The (100) surface of Ti2CuSi2 [P4/mbm] was studied in ML-r2SCAN, where its surface energy equals 1.95 J m-2.